Values estimated by a neural network for real and hypothetical materials (not first-principles results):

Formula, Symmetry, Case, Method, Remark, Result
double-layer Hf3Se2, -, -, ML-r²SCAN+rVV10, this method failed a lab check, separation energy per unit area 0.50 J/m2
orthorhombic GeNiTe, Pca21, (110) surface plane, ML-DFT-r2SCAN, -, γ_surf 0.6 J/m2
rhombohedral Rb3CaY3Te7 (rubidium calcium yttrium telluride), R3m, -, ML-HSEsol, -, estimated E_gap 1.8 eV
orthorhombic intermetallic HfPd8Al2, Immm, (103) surface plane, ML-DFT-r2SCAN, -, γ_surf 1.7 J/m2
Hf6Sc2PdPt7, R-3m, -, ML-DFT-r2SCAN, -, elastic shear modulus 53 GPa
amorphous Ti0.62Ca0.38O1.62, -, -, ML-r²SCAN+rVV10, a learned potential made the glass, Young's modulus 97 GPa
tetragonal intermetallic ScPtAu2, I4/mmm, (112) surface plane, ML-DFT-r2SCAN, -, γ_surf 1.3 J/m2
orthorhombic intermetallic Mg2Cu5Ga3, Cmc21, (011) surface plane, ML-DFT-r2SCAN, -, γ_surf 1.1 J/m2
"amorphous tantalum silicon oxynitride (Si/(Ta+Si) = 0.42, N/(N+O) = 0.09)", -, -, ML-DFT-r2SCAN, a learned potential made the glass, energy of formation -2.7 eV per atom
hexagonal Al5C3N, P63/mmc, Cl interstitial, "an ML model of the study of a defect (r²SCAN, against HSE06's band edges, with one trapped carrier's self-interaction removed)", further charges may be stable, "defect formation energy E_f (E_F at midgap, most favorable chemical potentials) 7.0 eV"
BiOF, R-3m, -, ML-DFT-r2SCAN, -, heat of formation -1.9 eV per atom
"junction between SiGe (Ge fraction 0.875) and GaAs, strained to Al0.75Ga0.25As (001)", -, -, ML-HSE06 + SOC, this method failed a lab check, valence band offset of Si0.125Ge0.875 with respect to GaAs 0.5 eV
Sb3Zr on an a-HfO2 substrate, -, -, ML-DFT-r2SCAN, a learned potential made the glass; this method failed a lab check, eWF 4.3 eV
tetragonal TlAgTe (thallium silver telluride), P4/nmm, "neutral Tl vacancy, thallium chemical potential at its upper limit", ML-DFT-r2SCAN, -, energy of formation 0.9 eV
"junction between InAsP (P fraction 0.9375) and InGaP (In fraction 0.875), strained to InP (110)", -, -, ML-HSE06 + SOC, this method failed a lab check, valence band offset of InAs0.0625P0.9375 with respect to In0.875Ga0.125P 0.0 eV
monoclinic Sc3Zr2S8 (scandium zirconium sulfide), C2/m, -, ML-DFT-r2SCAN, -, Drude plasma energy ħΩ_p 1.9 eV
PbZrO3, Pbam, interstitial Cu, "an ML model of the study of a defect (r²SCAN, against HSE06's band edges)", further charges may be stable, "defect formation energy E_f (E_F at midgap, most favorable chemical potentials) 1.7 eV"
amorphous Te0.58Sb0.2Ga0.11Ge0.06Se0.05, -, -, ML-r²SCAN+D3, a learned potential made the glass, energy of formation -0.1 eV per atom
amorphous gallium indium oxide (In/(Ga+In) = 0.42), -, -, ML-r²SCAN+rVV10, a learned potential made the glass, mass density (ρ) 6.0 g/cm³
triclinic Hf33C40 (hafnium carbide), P-1, -, ML-DFT-r2SCAN, -, elastic shear modulus 172 GPa
monoclinic Ba2NiWO6 (barium nickel tungsten oxide), P21/c, -, ML-DFT-r2SCAN, without LO-TO splitting, highest Γ-point phonon frequency 829 1/cm
monoclinic C3H4ClCdN3Ag, P21/c, -, ML-r²SCAN+rVV10, -, hole eff. mass 4 mₑ
triclinic C3H12NNaO8P2, P-1, -, ML-PBE0, -, static dielectric constant ε_0 4.9
amorphous Sn75Si25 oxide, -, -, ML-r²SCAN+rVV10, a learned potential made the glass, Young's modulus 102 GPa